amorphous Sb54Ta46 oxynitride with 5% N by an ML model of a learned potential -> density 5.74 g/cm³
amorphous Zr51Nb33La16 oxide by ML-r2SCAN+rVV10 (remark: a learned potential made the glass) -> formation energy -3.42 eV/atom